Estimated by a model fitted to DFT

When Pm-3m HoRh(111) on Pm-3m YbIn(110) is calculated with ML-predicted r²SCAN+rVV10, the work per unit area to separate the interface into two free surfaces is 2.58 J m-2.

When a hexagonal SrP(10-10)/sulvanite-type Cu3TaTe4(110) stack is calculated with ML-predicted r²SCAN+rVV10, the work per unit area to separate the interface into two free surfaces is 1.28 J m-2.

When a hexagonal Ti2GaC(0001)/cubic PbSe(100) stack is calculated with ML-predicted r²SCAN+rVV10 (remark: this method failed a lab check: work of separation), the work per unit area to separate the interface into two free surfaces is 3.15 J m-2.

We ran ML-predicted r²SCAN+rVV10 on a TiN(001)/LaGaO3(100) stack (remark: this method failed a lab check: a work of adhesion's change between two substrates) and found that its reversible work per unit area to separate the interface into two free surfaces is 1.79 J m-2.

When a hexagonal AuSn(10-11)/cubic NbC(100) stack is calculated with ML-predicted r²SCAN+rVV10, the work per unit area to separate the interface into two free surfaces is 1.61 J m-2.

When an orthorhombic PbZrO3(001)/fluorite ThO2(110) stack is calculated with ML-predicted r²SCAN+rVV10, the work per unit area to separate the interface into two free surfaces is 1.54 J m-2.

When a cubic ZrN(100)/half-Heusler YNiSb(100) stack is calculated with ML-predicted r²SCAN+rVV10 (remark: this method failed a lab check: work of separation), the work per unit area to separate the interface into two free surfaces is 2.06 J m-2.

When a trigonal Ag2F(10-10)/orthorhombic ZrGeTe4(010) stack is calculated with ML-predicted r²SCAN+rVV10 (remark: this method failed a lab check: work of separation), the work per unit area to separate the interface into two free surfaces is 0.68 J m-2.

When a cubic LaPt2(111)/bcc Mo(100) stack is calculated with ML-predicted r²SCAN+rVV10, the work per unit area to separate the interface into two free surfaces is 3.15 J m-2.

When a SiO2(110) [I-42d]/cubic Na2Se(110) stack is calculated with ML-predicted r²SCAN+rVV10, the work per unit area to separate the interface into two free surfaces is 1.7 J m-2.

We ran ML-predicted r²SCAN+rVV10 on a monoclinic Hf2Te(100)/cubic AcH2(111) stack and found that its work per unit area to separate the interface into two free surfaces is 1.32 J m-2.

We ran ML-predicted r²SCAN+rVV10 on a cubic Laves phase YPt2(110)/hexagonal Nb2GaC(0001) stack and found that its work per unit area to separate the interface into two free surfaces is 4.35 J m-2.

When a cubic HfRu(110)/cubic OsSi(110) stack is calculated with ML-predicted r²SCAN+rVV10 (remark: this method failed a lab check: work of separation), the work per unit area to separate the interface into two free surfaces is 4.97 J m-2.

When an oP10-CrB4(101)/rhombohedral LiPb(10-11) stack is calculated with ML-predicted r²SCAN+rVV10, the work per unit area to separate the interface into two free surfaces is 1.67 J m-2.

We ran ML-predicted r²SCAN+rVV10 on a rock-salt InTe(111)/rhombohedral SrCN2(01-12) stack (remark: this method failed a lab check: work of separation) and found that its work per unit area to separate the interface into two free surfaces is 0.34 J m-2.

When a tetragonal HfH2(101)/tetragonal Hf5Te4(110) stack is calculated with ML-predicted r²SCAN+rVV10, the work per unit area to separate the interface into two free surfaces is 1.19 J m-2.

When a body-centered tetragonal In(101)/cubic V3Sb(110) stack is calculated with ML-predicted r²SCAN+rVV10, the work per unit area to separate the interface into two free surfaces is 3.24 J m-2.

We ran ML-predicted r²SCAN+rVV10 on a rhombohedral NdAlO3(0001)/TiO2(101) [P42/mnm] stack and found that its work per unit area to separate the interface into two free surfaces is 1.97 J m-2.

We ran ML-predicted r²SCAN+rVV10 on a Cu(001)/Nb2O5(110) stack (remark: this method failed a lab check: a work of adhesion's change between two substrates) and found that its reversible work per unit area to separate the interface into two free surfaces is 1.1 J m-2.

When a bcc V(100)/cubic CaTe(100) stack is calculated with ML-predicted r²SCAN+rVV10 (remark: this method failed a lab check: work of separation), the work per unit area to separate the interface into two free surfaces is 1.08 J m-2.

We ran ML-predicted r²SCAN+rVV10 on a hexagonal Ta5N6(0001)/D03 LaMg3(111) stack and found that its work per unit area to separate the interface into two free surfaces is 3.49 J m-2.

We ran ML-predicted r²SCAN+rVV10 on a monoclinic TiO(20-1)/cubic MgAg(111) stack and found that its work per unit area to separate the interface into two free surfaces is 1.62 J m-2.

When an orthorhombic Mo2C(101)/hcp Lu(10-11) stack is calculated with ML-predicted r²SCAN+rVV10, the work per unit area to separate the interface into two free surfaces is 4.3 J m-2.

When Bi(0001) on C-ended Ti3AlC(001) (antiperovskite structure) is calculated with ML-predicted r²SCAN+rVV10 (remark: this method has passed no lab check, and failed one on pairs that react), the reversible work per unit area to separate the interface into two free surfaces is 1.59 J m-2.